{"compound": "amorphous Zr47Al31Hf11Y11 oxynitride with 64% N", "method": "ML-r2SCAN with HSE06's shift", "remark": "a learned potential made the glass; this method failed a lab check", "estimated Tauc gap [eV]": 3.12}
{"compound": "amorphous zirconium silicon niobium hafnium oxide (Si/(Zr+Si+Nb+Hf) = 0.31, Nb/(Zr+Si+Nb+Hf) = 0.17, Hf/(Zr+Si+Nb+Hf) = 0.11)", "method": "ML-r2SCAN with HSE06's shift", "remark": "a learned potential made the glass; this method failed a lab check", "estimated Tauc gap [eV]": 4.64}
{"compound": "amorphous zirconium silicon barium oxide (Zr0.76Si0.2Ba0.04O1.96)", "method": "ML-r2SCAN with HSE06's shift", "remark": "a learned potential made the glass; this method failed a lab check", "estimated Tauc gap [eV]": 5.27}
{"compound": "amorphous Ge-Sn-Si (36 at.% Sn and 28 at.% Si, balance Ge)", "method": "ML-r2SCAN with HSE06's shift", "remark": "a learned potential made the glass; this method failed a lab check", "estimated Tauc gap [eV]": 0.46}